Rough figures, taken from calculations and perturbed at random

| Compound | Space group | System | Theory | Remark | Result |
|---|---|---|---|---|---|
| baddeleyite-type HfO2 | - | 1NN complex of a single H interstitial with an interstitial H atom | approximate HSE06 | - | E_B (neutral) 3.5 eV |
| zinc-blende GaP | - | substitutional Ge on the Ga sublattice diffusing with a Ga vacancy [-2] | approximate r2SCAN | - | hopping barrier for long-range diffusion (in all three dimensions) 2.21 eV |
| ZB InP | - | 1NN complex of the C-on-P substitution with Mg substituting for In | approximate HSE06 | the host may rearrange around C_P–Mg_In(+2) | (+2/-1) level measured from the valence band maximum 0.31 eV |
| Si3N4 | P63/m | +1 state of vacancy-mediated P_N (V_N partner), β-phase | approximate r2SCAN | At the highest saddle the closed shell isn't the lowest electronic state | kinetic barrier to long-range diffusion (along [0 0 1]) 5.11 eV |
| ZnS | F-43m | Mn(i)(+2), zinc-blende, unpaired electrons: 5 | approximate r2SCAN | - | migration barrier (in all three dimensions) 1.6 eV |
| wurtzite GaN | - | Be_i defect paired with one In atom in place of a host Ga atom at nearest-neighbour distance | approximate HSE06 | - | Fermi-level-dependent binding energy at the conduction band's bottom 0.27 eV |
| hexagonal La2O3 | - | Fe atom at an interstitial site carrying total charge +1, unpaired electrons: 3 | approximate r2SCAN | - | migration enthalpy (within the (0 0 1) plane) 0.47 eV |
| diamond cubic Si | Fd-3m | first-neighbour pair formed by P on the Si sublattice and an interstitial Si atom | approximate HSE06 | P_Si–Si_i(-1) has rearranged away from the named sites | charge-conserving binding energy for P_Si(+1) + Si_i(-1) + e⁻ → P_Si–Si_i(-1) 1.94 eV |
| cubic Sc2O3 | - | magnesium atom occupying a scandium site | approximate HSE06 | - | 0/-1 transition level relative to the CBM (downward) 5.32 eV |
| wurtzite BeO | - | F on O's site next to Li on Be's site | approximate HSE06 | - | transition level above valence band (+1/0) 0.39 eV |
| zinc-blende GaAs | - | Cu on Ga's site next to Si on Ga's site | approximate HSE06 | - | fixed-charge binding energy for Cu_Ga(-2) + Si_Ga(+1) → Cu_Ga–Si_Ga(-1) 0.33 eV |
| cubic Y2O3 | Ia-3 | Ge_Y substitutional defect and the Ca_Y substitutional defect side by side | approximate HSE06 | some electrons of Ca_Y–Ge_Y(-4) may be the host's own; some electrons of Ge_Y(-3) may be the host's own | binding energy (Fermi level at the conduction band's bottom) -0.73 eV |
| ZnO | P63mc | Ru(i) in the +2 charge state, wurtzite | approximate HSE06 | At the highest saddle the closed shell isn't the lowest electronic state; If the spin changes on the way, to 4 unpaired electrons, the barrier in r2SCAN in the smaller cell could be as low as 1.13 eV; If the spin changes on the way, to 2 unpaired electrons, the barrier in r2SCAN could be as low as 1.01 eV; If the spin changes on the way, to 2 unpaired electrons, the barrier in HSE06 could be as low as 1.35 eV | migration enthalpy (within the (0 0 1) plane) 2.46 eV |
| bixbyite In2O3 | - | Zr on In's site next to a vacancy of O | approximate HSE06 | - | energy of the +2/+1 transition above the valence band top 2.62 eV |
| InGaZnO4 | P2/m | complex of N substituting for O and Sn substituting for Ga, an ordered alloy | approximate HSE06 | - | equilibrium binding energy at mid-gap 0.15 eV |
| HfSiO4 | I41/amd | Zr atom at an interstitial site carrying total charge +4, zircon-type | approximate HSE06 | - | migration enthalpy (along [0 0 1]) 1.94 eV |